Estimates, from a fitted model

Columns: ML-estimated thermal conductivity [W/mK]; ML-estimated highest zone-centre phonon frequency [cm-1]; ML-estimated mean atomic volume [Å³]; ML-estimated formation enthalpy [eV/atom]; ML-estimated Debye characteristic temperature [K]
Ni0.02In1.98O3 | 10.5 646 12.83 -1.90 423
Cu3NbS3.83Se0.17 | 3.56 433 20.4 -0.71 289
Li2YLuH8 [I41/a] | 3.29 1427 9.40 -0.57 482
ZnSnO0.44As1.56 | 2.10 461 22.8 -0.44 266
Mn3Se6Ge2 | 2.73 309 23.2 -0.60 196
TlCdP | 2.16 253 24.7 -0.09 163
NdGa0.94B0.06O3 | 4.47 759 11.64 -3.10 498
RbNaNd2W2O10 | 1.31 902 14.41 -2.80 335
BaAl2GeS6 | 1.01 508 23.3 -1.37 292
HoAuSb | 1.88 164 23.6 -0.87 220
K2Zn2S3 | 1.76 362 24.1 -1.24 277
Ba2Ge3P3 | 2.34 360 26.0 -0.67 288
CsTbSe2 | 1.58 179 32.3 -1.99 203
Rb3VSe4 | 0.73 368 34.4 -1.16 141
Al4SbSe8 | 0.94 431 26.2 -0.86 208
CrSiS3 | 2.78 636 19.18 -0.86 337